Estimates, from a fitted model

# ML-estimated formation enthalpy [eV per atom]; ML-estimated melting temperature [K]; ML-estimated Debye temperature [K]; ML-estimated volume per atom [Å³]
Al2CdW2SeS9 = -0.77 1136 216 24.6
CuPH3S5 = -0.28 629 273 17.31
LuSbCl6 = -1.7 632 156 29.5
Ga6Mn (Cmcm) = -0.09 661 316 17.43
BaP = -1.2 1529 223 33.2
Ba2Ca(BS3)2 = -1.6 1305 261 23.7
Cs2Ni2HgCl8 = -1.4 776 153 27.4
TbBrO = -3.3 1652 239 20.0
SrSO3 = -2.4 1249 355 14.30
Al2Cd3Br12 = -1.2 578 131 32.0
Fe1.03Te0.87Se0.13 = -0.17 1197 196 21.0
TbCrSiO5 (Pbam) = -3.2 2232 589 11.03
InAu2Ru = -0.03 1243 194 16.63
Gd5Ru2 = -0.28 1212 183 26.2
K2NaGdCl6 = -2.4 951 216 28.4
Ti0.94Ta0.06 = -0.01 1724 341 17.63
NdNbF8 = -3.6 800 292 14.74
CeBrO = -3.3 1798 254 21.3
EuSi = -0.72 1597 275 25.3
CsAuCl4 = -1.1 558 111 31.0
Ba3AsN = -1.0 1326 167 30.7
Dy2Gd4S3O6 = -3.6 2346 370 16.87
Ta3PdSe6 = -0.9 1553 190 20.5
Sr(HO)2 = -2.0 1016 337 11.96
La5Sn3 = -0.79 1856 195 33.4
CaSnF4 = -3.2 849 283 15.23
Ni3WO6 (R3) = -1.6 1911 478 10.24
Ca3Ge2O7 = -2.8 1744 410 13.86
Sr4HfAl6O15 = -3.5 2105 460 15.19
CoAu (Pnma) = 0.10 1371 247 14.14
Ta0.141V0.799S = -1.1 1902 417 14.79
La2Sb17 = -0.33 919 192 30.0